Machine-learning estimates, not calculations

Q: What does ML-predicted r2SCAN give for W migration by the interstitial mechanism in GaAs (F-43m) (zinc-blende, charge +2)?
A: The migration energy is 1.17 eV.

Task: estimate the ML-estimated r2SCAN result for Re(Rh) diffusing via V(Rh) in Rh (Fm-3m) (fcc).
Answer: migration barrier 2.03 eV

Q: What does surrogate HSE06 give for Mn_int, q = +3 in SiC (P63mc) (4H)?
A: The migration barrier is 2.93 eV.

Task: estimate the ML-HSE06 result for Sr occupying one Hf site immediately neighbouring K on the Hf sublattice in HfO2 (Pca21).
Answer: fixed-charge binding energy (q = -3) 0.33 eV

Task: estimate the ML-predicted HSE06 result for a single Mg atom replacing Al paired with a single Ta atom replacing Al at nearest-neighbour distance in wurtzite AlN.
Answer: binding energy (Fermi level at the conduction band's bottom) -0.12 eV

Task: estimate the surrogate r2SCAN result for interstitial Lu diffusion in AlAs (F-43m) (zinc-blende, charge +3).
Answer: kinetic barrier to long-range diffusion 1.65 eV

Q: What does ML-HSE06 give for B on the In sublattice directly beside an interstitial C atom in bixbyite In2O3?
A: The fixed-charge binding energy for B_In(0) + C_i(+2) → B_In–C_i(+2) is 2.38 eV.

Task: estimate the surrogate HSE06 result for zinc replacing a germanium atom next to a Cr_i interstitial in diamond-cubic Ge (Fd-3m).
Answer: binding energy (positive if they attract) (between neutral defects) 2.3 eV